# ML estimates for materials that may not exist (not simulated directly)

formula	theory	remark	work of separation [J/m²]
GeTe2 bilayer	ML-r²SCAN+rVV10	this method failed a lab check	0.334
TaTe2 bilayer	ML-r²SCAN+rVV10	this method failed a lab check	0.413
bilayer CrPS3	ML-r²SCAN+rVV10	this method failed a lab check	0.270
ThAsI bilayer	ML-r²SCAN+rVV10	this method failed a lab check	0.227
MnSb2F12 bilayer	ML-r²SCAN+rVV10	this method failed a lab check	0.279
bilayer RhNiTe4	ML-r²SCAN+rVV10	this method failed a lab check	0.743
CaMgP2Se6 bilayer	ML-r²SCAN+rVV10	this method failed a lab check	0.222
bilayer NbInTe2	ML-r²SCAN+rVV10	this method failed a lab check	0.378
TcCuP2S6 bilayer	ML-r²SCAN+rVV10	this method failed a lab check	0.273
LaSiCl bilayer	ML-r²SCAN+rVV10	this method failed a lab check	0.279
Nb2Se3 bilayer	ML-r²SCAN+rVV10	this method failed a lab check	0.373
V2PdSe6 bilayer	ML-r²SCAN+rVV10	this method failed a lab check	0.378
VTiS3 bilayer	ML-r²SCAN+rVV10	this method failed a lab check	0.359
bilayer NiAl2S4	ML-r²SCAN+rVV10	this method failed a lab check	0.273
LuTeBr bilayer	ML-r²SCAN+rVV10	this method failed a lab check	0.225
Rb2S5 bilayer	ML-r²SCAN+rVV10	this method failed a lab check	0.270